Machine-learning estimates, not calculations

formula; method; remark; work of separation W_sep [J/m^2]
P-3m1 BaMg2P2(10-11) on I4/mmm Bi2O2Se(112); estimated r²SCAN+rVV10; -; 0.9
trigonal IrGe4(0001)/hexagonal Dy(0001) junction; estimated r²SCAN+rVV10; -; 3.5
hexagonal LiPd(0001)/cubic BeS(100) junction; estimated r²SCAN+rVV10; this method failed a lab check: work of separation; 1.4
P4/mcc NbTe4(100) on Fm-3m ScN(100); estimated r²SCAN+rVV10; this method failed a lab check: work of separation; 0.5
Co(0001)/Mo-terminated Mo3Si(001) interface; estimated r²SCAN+rVV10; this method has passed no lab check, and failed one on pairs that react; 3.9
hexagonal Ru2B3(10-11)/spinel ZnCr2O4(100) junction; estimated r²SCAN+rVV10; this method failed a lab check: work of separation; 2.7
CuPd(110) on Ti-ended Ti5Si3(0001) (Mn5Si3 structure); estimated r²SCAN+rVV10; this method has passed no lab check, and failed one on pairs that react; 4
cubic Ca(111)/orthorhombic Ti9Se2(100) junction; estimated r²SCAN+rVV10; -; 1.8
trigonal MgAl2C2(0001)/rhombohedral Sb2Te3(0001) junction; estimated r²SCAN+rVV10; -; 0.5
Im-3m V(100) on P4/mmm TiAlN2(110) [rock salt (100)]; estimated r²SCAN+rVV10; -; 4.6
Pd(001) on NbB(010) (CrB structure); estimated r²SCAN+rVV10; this method has passed no lab check, and failed one on pairs that react; 4.9
cubic BaNbO3(100)/γ′-Cu3Al(001) junction; estimated r²SCAN+rVV10; -; 1.8
Fm-3m ZrN(100) on I41/amd Sn(110); estimated r²SCAN+rVV10; -; 1.4
orthorhombic Zr3AlN(001)/body-centered tetragonal In(101) junction; estimated r²SCAN+rVV10; -; 2.3
fcc Cu(100)/hexagonal MoC(11-20) junction; estimated r²SCAN+rVV10; -; 3.4
tetragonal TlInSe2(110)/trigonal Sm2O2Se(01-11) junction; estimated r²SCAN+rVV10; -; 0.5
tetragonal CuMnAs(100)/cubic ScNiBi(100) junction; estimated r²SCAN+rVV10; this method failed a lab check: work of separation; 1.9
trigonal SrZn2P2(0001)/hexagonal MoTe2(0001) junction; estimated r²SCAN+rVV10; -; 0.4
tetragonal Ti5Se4(100)/hexagonal SrAg5(11-21) junction; estimated r²SCAN+rVV10; -; 1
cubic Co2MnGa(100)/orthorhombic RuB2(110) junction; estimated r²SCAN+rVV10; -; 4.3
hexagonal Ta2AlC(0001)/fcc Al(111) junction; estimated r²SCAN+rVV10; -; 4.1
cubic ZrMo2(111)/cubic HfB12(111) junction; estimated r²SCAN+rVV10; -; 7.6
cubic Ca(111)/bcc Na(110) junction; estimated r²SCAN+rVV10; -; 0.7
P63/mcm Ti5Si3(0001) on R-3 BaSnF6(11-20); estimated r²SCAN+rVV10; this method failed a lab check: work of separation; 2
hexagonal BN(0001)/orthorhombic BaZnOS(001) junction; estimated r²SCAN+rVV10; -; 0.3
hexagonal BaAg5(0001)/orthorhombic AuSn4(001) junction; estimated r²SCAN+rVV10; -; 1.3
hexagonal LaGa2(0001)/rhombohedral TlSbTe2(0001) junction; estimated r²SCAN+rVV10; this method failed a lab check: work of separation; 1.8
cubic LaMg2(100)/tetragonal CaHCl(001) junction; estimated r²SCAN+rVV10; this method failed a lab check: work of separation; 0.3
tetragonal ZrO2(001)/antiperovskite K3AuO(100) junction; estimated r²SCAN+rVV10; -; 0.7
Ba(110) on HfO2(111) (baddeleyite structure); estimated r²SCAN+rVV10; this method failed a lab check: a work of adhesion's change between two substrates; 0.9
monoclinic Ba2ZnO3(001)/cubic TlBr(100) junction; estimated r²SCAN+rVV10; -; 0.6
tetragonal BaCu2O2(001)/cubic CdS(100) junction; estimated r²SCAN+rVV10; -; 1.4